Estimates for ideal, clean interfaces

| compound | method | remark | result |
|---|---|---|---|
| MoSi2(110)/LiZn(111) junction | ML-estimated r2SCAN+rVV10 | - | work of separation per unit area 1.9 J/m^2 |
| C2/m Sb2AsS2(20-1) on C2/m GaTe(20-1) | ML-estimated r2SCAN+rVV10 | - | work of separation per unit area 0.31 J/m^2 |
| I4/mmm In(110) on P63/mmc Ti(0001) | ML-estimated r2SCAN+rVV10 | - | work of separation per unit area 2.69 J/m^2 |
| P-3m1 Mg3Sb2(10-11) on R-3m RbPrSe2(10-11) | ML-estimated r2SCAN+rVV10 | - | work of separation per unit area 0.64 J/m^2 |
| NiPS3(001)/ZnGa2O4(111) junction | ML-estimated r2SCAN+rVV10 | - | work of separation per unit area 0.79 J/m^2 |
| LaPb3(111)/HfC(100) junction | ML-estimated r2SCAN+rVV10 | - | work of separation per unit area 1.3 J/m^2 |
| Hf2Si(101)/Ta2GaC(0001) junction | ML-estimated r2SCAN+rVV10 | - | work of separation per unit area 4.14 J/m^2 |
| TaB(101) covered by Ga(010) | ML-estimated r2SCAN+rVV10 | this method has passed no lab check, and failed one on pairs that react | interface separation energy 2.85 J/m^2 |
| Rb2TeCl6(111)/La2O2Se(0001) junction | ML-estimated r2SCAN+rVV10 | - | work of separation per unit area 0.49 J/m^2 |
| Ca(111) on SrO(001) (rock salt structure) | ML-estimated r2SCAN+rVV10 | this method failed a lab check: a work of adhesion's change between two substrates | interface separation energy 0.78 J/m^2 |
| GdGaO3(001)/Cu3TaSe4(110) junction | ML-estimated r2SCAN+rVV10 | - | work of separation per unit area 0.99 J/m^2 |
| TiSe(10-10)/BeF2(10-11) junction | ML-estimated r2SCAN+rVV10 | this method failed a lab check: work of separation | work of separation per unit area 0.82 J/m^2 |
| Zr(10-11)/Pt3Si(11-1) junction | ML-estimated r2SCAN+rVV10 | - | work of separation per unit area 4.94 J/m^2 |
| Fd-3m LaMg2(111) on Fd-3m PrMg2(111) | ML-estimated r2SCAN+rVV10 | - | work of separation per unit area 1.9 J/m^2 |
| P6/mmm NdGa2(10-11) on Pmn21 TaIrTe4(001) | ML-estimated r2SCAN+rVV10 | - | work of separation per unit area 0.9 J/m^2 |
| cubic La2O3(110)/RuSb2(110) junction | ML-estimated r2SCAN+rVV10 | - | work of separation per unit area 0.8 J/m^2 |